Rough figures, taken from calculations and perturbed at random

Formula, Space group, System, Functional, Remark, Result
InGaZnO4, P2/m, "Mg on Zn's site next to Sn on Ga's site, an ordered alloy", approximate HSE06, -, "binding energy E_b for p-type limit, E_F = E_v (isolated defects minus complex) -0.24 eV"
wurtzite zinc monoxide, P63mc, nearest-neighbor F_O–Mg_Zn pair, approximate HSE06, -, "binding energy E_b for n-type limit, E_F = E_c (isolated defects minus complex) 0.18 eV"
h-boron nitride, -, nearest-neighbor C_N–O_N pair, approximate HSE06, -, binding energy E_b for (C_N–O_N)[+1] formed from C_N[0] + O_N[+1] (isolated defects minus complex) 0.23 eV
monoclinic ZrO2, P21/c, F on O's site next to a vacancy of O, approximate HSE06, -, binding energy E_b for (F_O–V_O)[+2] formed from F_O[+1] + V_O[+1] (isolated defects minus complex) -0.45 eV
β-gallia, -, nearest-neighbor Be_Ga–Ca_Ga pair, approximate HSE06, the host may rearrange around Be_Ga–Ca_Ga(+1), binding energy E_b for (Be_Ga–Ca_Ga)[+1] formed from Be_Ga[+1] + Ca_Ga[0] (isolated defects minus complex) 1.25 eV
monoclinic hafnium dioxide, P21/c, nearest-neighbor C_O–La_Hf pair, approximate HSE06, -, binding energy E_b for E_F = E_v + E_g/2 (isolated defects minus complex) 1.66 eV
sapphire (aluminium oxide), -, nearest-neighbor C_O–Mg_Al pair, approximate HSE06, -, binding energy E_b for (C_O–Mg_Al)[+2] formed from C_O[+3] + Mg_Al[-1] (isolated defects minus complex) 1.63 eV
4H-carborundum, -, nearest-neighbor F_C–P_C pair, approximate HSE06, F_C–P_C(+4) may not be converged, binding energy E_b for (F_C–P_C)[+4] formed from F_C[+3] + P_C[+1] (isolated defects minus complex) -1.15 eV
HfZrO4, Pc, "Al on Zr's site next to Ga on Hf's site, an ordered alloy", approximate HSE06, the host may rearrange around Al_Zr–Ga_Hf(+1); the host may rearrange around Ga_Hf(+1), binding energy E_b for (Al_Zr–Ga_Hf)[+1] formed from Al_Zr[0] + Ga_Hf[+1] (isolated defects minus complex) 1.63 eV
β-Si3N4, P63/m, Ge on Si's site next to a vacancy of N, approximate HSE06, -, binding energy E_b for (Ge_Si–V_N)[-3] formed from Ge_Si[-2] + V_N[-1] (isolated defects minus complex) 0.97 eV
wurtzite gallium mononitride, -, nearest-neighbor C_N–In_Ga pair, approximate HSE06, -, binding energy E_b for (C_N–In_Ga)[-1] formed from C_N[-1] + In_Ga[0] (isolated defects minus complex) 0.03 eV
disilicon dinitride oxide, Cmc21, nearest-neighbor V_N–V_Si pair, approximate HSE06, v_N–v_Si can rearrange into a lower defect; v_N can rearrange into a lower defect; v_Si can rearrange into a lower defect, binding energy E_b for (V_N–V_Si)[+1] formed from V_N[+1] + V_Si[0] (isolated defects minus complex) 3.11 eV
wurtzite aluminium nitride, P63mc, nearest-neighbor Ca_Al–Zr_Al pair, approximate HSE06, -, binding energy E_b for neutral defects (isolated defects minus complex) 4.8 eV
zinc-blende gallium monoarsenide, -, nearest-neighbor Zn_Ga–Zn_Ga pair, approximate HSE06, -, binding energy E_b for (Zn_Ga–Zn_Ga)[-1] formed from Zn_Ga[-1] + Zn_Ga[-1] + h⁺ (isolated defects minus complex) -0.19 eV
α-quartz silicon(IV) oxide, P3221, nearest-neighbor Hf_Si–Mg_Si pair, approximate HSE06, the host may rearrange around Hf_Si–Mg_Si(0); the host may rearrange around Mg_Si(0), binding energy E_b for neutral defects (isolated defects minus complex) 2.22 eV
bixbyite In2O3, Ia-3, Mo on In's site next to Zr on In's site, approximate HSE06, -, binding energy E_b for (Mo_In–Zr_In)[+3] formed from Mo_In[+2] + Zr_In[+1] (isolated defects minus complex) -0.54 eV
diamond cubic elemental silicon, -, nearest-neighbor Sb_Si–Si_i pair, approximate HSE06, -, binding energy E_b for (Sb_Si–Si_i)[+2] formed from Sb_Si[+1] + Si_i[+1] (isolated defects minus complex) -0.34 eV
2H-molybdenum(IV) sulfide, P63/mmc, nearest-neighbor V_S–V_S pair, approximate HSE06, -, binding energy E_b for (V_S–V_S)[-1] formed from V_S[-1] + V_S[0] (isolated defects minus complex) 0.53 eV
diamond (carbon), -, nearest-neighbor Be_C–P_C pair, approximate HSE06, -, binding energy E_b for (Be_C–P_C)[-1] formed from Be_C[-2] + P_C[+1] (isolated defects minus complex) 2.02 eV
rhombohedral lanthanum aluminum oxide, R-3c, nearest-neighbor Ca_La–Ca_La pair, approximate HSE06, -, binding energy E_b for neutral defects (isolated defects minus complex) 0.23 eV
zircon-type hafnium(IV) silicate, -, nearest-neighbor B_Si–H_i pair, approximate HSE06, -, binding energy E_b for (B_Si–H_i)[0] formed from B_Si[-1] + H_i[+1] (isolated defects minus complex) 1.26 eV
3C-gallium monophosphide, -, nearest-neighbor N_P–N_P pair, approximate HSE06, -, binding energy E_b for (N_P–N_P)[0] formed from N_P[0] + N_P[0] (isolated defects minus complex) 0.13 eV
rutile GeO2, P42/mnm, Al on Ge's site next to Al on Ge's site, approximate HSE06, -, binding energy E_b for (Al_Ge–Al_Ge)[0] formed from Al_Ge[0] + Al_Ge[0] (isolated defects minus complex) 0.47 eV
zinc-blende indium monophosphide, F-43m, nearest-neighbor P_In–P_In pair, approximate HSE06, -, "binding energy E_b for p-type limit, E_F = E_v (isolated defects minus complex) -1.01 eV"
zinc-blende CdTe, F-43m, Ag on Cd's site next to As on Te's site, approximate HSE06, the host may rearrange around Ag_Cd–As_Te(0), binding energy E_b for neutral defects (isolated defects minus complex) 1.2 eV